Every entry in this file is a machine-learned estimate of what the listed functional would return, not a calculated or measured result. Some random noise has been added.

ML-predicted r²SCAN relaxed film-substrate work of separation for the In(101)/RuSi(110) boundary decorated with 1.1e15 atoms/cm² of B (remark: not checked against measurements): 0.9 J/m^2.
ML-predicted r²SCAN predicts the interface segregation energy for one Zr atom in an interstitial position at the Ge(111) face beneath a layer of Gd3Si5 (remark: an idealized interface) to be -2.7 eV.
Method: ML-predicted HSE06; property: complex binding energy (neutral defects, positive if bound); structure: the complex formed by Mn on the Al site and W on the Al site in alpha-alumina; value: about 2.98 eV.
With the ML-predicted r2SCAN+rVV10 functional, the relaxed work of separation (cost per unit area of detaching the film, with the impurity on the more favourable face) for Ni(111) on Pt-terminated PtCoO2(0001) with S impurities at 2.1e14 cm⁻² where the two meet (remark: this method has passed no lab check, and failed one on pairs that react) works out to 4.17 J/m^2.
Turning to Ag(001) on Ti-terminated Ti2SC(0001) with 1.2e15 B atoms per square centimetre between them (remark: not checked against measurements), the ML-predicted r²SCAN relaxed work of separation (cost per unit area of detaching the film, with the impurity on the more favourable face) amounts to about 2.4 J/m^2.
Turning to a Mn_Ge-Fe_i pair in zinc-blende Si0.5Ge0.5 (atomically ordered alloy), the ML-predicted HSE06 pairing energy (neutral pair from neutral constituents, positive = bound) amounts to 2.2 eV.
Note that the ML-predicted HSE06 binding energy Eb (neutral pair from neutral constituents, > 0 is attractive) for the Sc_Si-Fe_Si complex in zinc-blende SiGe (atomically ordered alloy) is about 0.6 eV.
Method: ML-predicted r²SCAN; property: relaxed film-substrate work of separation; structure: a layer of Al(111) on a substrate of Zr-terminated ZrB2(0001) with H at 1/4 monolayer coverage sandwiched between them (remark: not checked against measurements); value: about 2.8 J/m^2.
